ML-r2SCAN+rVV10 gives Pm-3m LaZn(100) on I-42m Cu2ZnGeS4(001) a shortest distance across of 2.51 Å. ML-r2SCAN gives YbFePdRu (space group P6<sub>3</sub>/mmc, No. 194) a states at Fermi level of 1.05 per eV per atom. ML-r2SCAN gives GeSi6Zr (space group Amm2) a reflectance (dip in reflectance) of 46.7 %. ML-r2SCAN gives monoclinic yttrium oxide hydroxide a vibrational free energy (600 K) of 20 meV/atom. ML-DD-r2SCANH gives TlSmF<sub>4</sub> (space group P3m1, No. 156) (remark: 4f levels left out) an excess of the least direct gap over the band gap by DD-r2SCANH of 0.155 eV. ML-r2SCAN predicts that KCrIrO6 (space group P312) has an estimated least direct gap of 0.35 eV. ML-r2SCAN gives Zr<sub>3</sub>CoSi<sub>3</sub> (space group C2/m, No. 12) a unscreened plasma energy of free electrons of 1.97 eV. ML-r2SCAN gives Mg<sub>3</sub>Rh<sub>4</sub>Pb<sub>4</sub>F<sub>26</sub> (space group P2<sub>1</sub>/c, No. 14) (at a temperature of 300 K) a lattice thermal conductivity (c) of 1.07 W/(m K). ML-r2SCAN gives VNb<sub>6</sub>Ge (space group P4/mmm, No. 123) an elastic constant (C33) of 251 GPa. ML-r2SCAN gives Sr<sub>2</sub>RuIrIn<sub>4</sub> (space group R-3m, No. 166) a Young's modulus of 70 GPa. ML-r2SCAN shifted to the HSE06 gap gives BaY<sub>2</sub>Si<sub>2</sub>O<sub>7</sub>F<sub>2</sub> (space group P-1, No. 2) a Abbe number of 67. ML-r2SCAN predicts that CeYSi2P2Ir3 (space group P4/mmm) (remark: probably metallic, and in good metals electrons carry most of the heat) has a minimum lattice thermal conductivity of 0.92 W/(m K). ML-r2SCAN+rVV10 gives V<sub>3</sub>NbF<sub>6</sub> (space group P-31m, No. 162) a cohesive energy with spin-orbit coupling of 5.27 eV/atom. ML-r2SCAN predicts that Ba2PbZrO6 (space group P-4m2) has an electron mass (along c) of 0.51 m_e. ML-r2SCAN+rVV10 gives a film of Fe(110) on baddeleyite-type HfO<sub>2</sub>(111) (remark: this method failed a lab check) a contact angle of 115 degrees. ML-HSE06+SOC gives ZnSe0.4375Te0.5625/Cd0.1875Mg0.8125S0.4375Se0.5625 on InP(110) an estimated first layer's gap of 1.89 eV.